Approximate values: calculated results with some random noise added.

For a vacant O site adjacent to Zr-site Y (Va_O–Y_Zr) in HfZrO4 (HZO) (Pc, chemically ordered alloy), the E_c − ε(+1/0) expected from approximate DFT-HSE06 is 2.2 eV.
For O-site N adjacent to Zr-site Mg (N_O–Mg_Zr) in monoclinic zirconia, the E_c − ε(+3/+2) at the approximate DFT-HSE06 level of theory is 3.84 eV.
Here the E_c − ε(0/-2) for a Li interstitial defect adjacent to Si-site Ga (Li_i–Ga_Si) in quartz (silica) (P3_221) (remark: Ga_Si–Li_i(-2) can rearrange into a lower defect; the host may rearrange around Ga_Si–Li_i(-2); some electrons of Ga_Si–Li_i(-2) may be the host's own; Ga_Si–Li_i can rearrange into a lower defect) is given by approximate DFT-HSE06 as about 0.6 eV.
For Hf-site Zr adjacent to O-site F (Zr_Hf–F_O) in monoclinic hafnium oxide (P2_1/c), the E_c − ε(0/-1) at the approximate DFT-HSE06 level of theory is -0.1 eV.
The approximate DFT-HSE06 result for the E_c − ε(+2/-2) of Te-site P adjacent to Te-site N (P_Te–N_Te) in ZnTe (zinc telluride) (remark: the host may rearrange around N_Te–P_Te(+2)) is about 1.9 eV.
With approximate DFT-HSE06, the E_c − ε(+8/+7) for N on O's site next to a vacancy of O in hexagonal La2O3 (P-3m1) (remark: the host may rearrange around N_O–v_O(+8); N_O–v_O(+8) may not be converged; N_O–v_O(+7) has rearranged away from the named sites; N_O–v_O(+7) may not be converged; a level of N_O–v_O may be missing) is 4.86 eV.
Approximate DFT-HSE06 E_c − ε(+7/+5) for In-site Si adjacent to O-site C (Si_In–C_O) in bixbyite indium oxide (remark: the host may rearrange around C_O–Si_In(+7); C_O–Si_In(+7) may not be converged; C_O–Si_In(+5) has rearranged away from the named sites; C_O–Si_In(+5) may not be converged): 2.02 eV.
[approximate DFT-HSE06] The E_c − ε(0/-1) for a vacant Si site adjacent to Si-site Ge (Va_Si–Ge_Si) in alpha-quartz silica (remark: Ge_Si–v_Si(-1) may not be converged; Ge_Si–v_Si can rearrange into a lower defect) is 4.4 eV.
According to approximate DFT-HSE06, the E_c − ε(+2/+1) for Si-site Zr adjacent to O-site S (Zr_Si–S_O) in quartz (silica) (P3_221) (remark: the host may rearrange around S_O–Zr_Si(+2)) equals about 6.6 eV.
The approximate DFT-HSE06 number for the E_c − ε(+2/+1) of N-site S adjacent to Ga-site C (S_N–C_Ga) in GaN (gallium nitride) is about 0.63 eV.
